A fitted model's guesses for known or invented materials (not first-principles results).

With ML-GW (G0W0@r2SCAN), we obtain for Y₂BiAu₃O₉ (space group C2) an estimated energy band gap of 2.85 eV.
With ML-HSE06, we obtain for zinc replacing titanium in TiS₂ (space group Ibam) (remark: further charges may be stable) a trap level Et − Ev (0/-1) of 0.58 eV.
With ML-r2SCAN with HSE06 band edges, we obtain for Ni2In3 on GaAs(110) (remark: this method failed a lab check) an n-type barrier height of 0.72 eV.
Calculations on a Fr₃ScF₆(1 1 1) slab (space group Fm3̄m) with ML-r²SCAN yield an IP of 6.19 eV.
With ML-r²SCAN, we obtain for crystalline TiW in contact with a-ZrO₂, with 4.5 interfacial O atoms per nm² (remark: a learned potential made the glass) a W_sep (unrelaxed) of 4.03 J m⁻².
With ML-r2SCAN+rVV10, we obtain for a CH₅N₃(1 0 0) slab (space group P2₁2₁2₁) an IP of 5.39 eV.
With ML-r²SCAN, we obtain for Y3In4 (space group I4/mmm) a compression modulus of 60 GPa.
Calculations on aluminum replacing boron in BPS₄ (space group I222) (under the most favorable growth conditions for the defect) with ML-r2SCAN+rVV10 with HSE06 band edges (remark: further charges may be stable) yield a midgap formation energy of 0.19 eV.
With ML-HSE06, we obtain for GdYNa₂O₄ (space group P3̄m1) an estimated energy band gap of 5.45 eV.
Calculations on CuCa in contact with a-Al₂O₃ with ML-r²SCAN (remark: a learned potential made the glass; this method failed a lab check) yield a gate electrode EWF of 3.30 eV.
With ML-r2SCAN+rVV10 with HSE06 band edges, we obtain for monolayer HfSe2 on RuO2(110) (remark: this method failed a lab check) an n-type barrier height of 0.70 eV.
With ML-r2SCAN+rVV10 with HSE06 band edges, we obtain for single-layer arsenene/NiAl(110) (remark: this method failed a lab check) an n-type barrier height of 0.66 eV.
Calculations on amorphous Sb6Ga6Se63As25 with ML-r2SCAN+D3 (remark: a learned potential made the glass) yield a formation energy of -0.11 eV per atom.
With ML-HSE06+SOC, we obtain for the interface of Al₀.₆₈₇₅Ga₀.₃₁₂₅As₀.₅Sb₀.₅ with ZnSe, strained to InP (001) (remark: this method failed a lab check) a valence band offset ΔEv (positive if lower in ZnSe) of 0.92 eV.
With ML-r2SCAN+rVV10, we obtain for bilayer MnSe2 (remark: this method failed a lab check) an ideal work of separation of 0.316 J m⁻².
Calculations on Al0.5625Ga0.4375As0.625Sb0.375/Zn0.25Cd0.3125Mg0.4375S0.5Se0.5 on In0.25Ga0.75As(001) with ML-HSE06+SOC (remark: this method failed a lab check) yield a conduction band offset ΔEc (positive if lower in Al₀.₅₆₂₅Ga₀.₄₃₇₅As₀.₆₂₅Sb₀.₃₇₅) of -0.57 eV.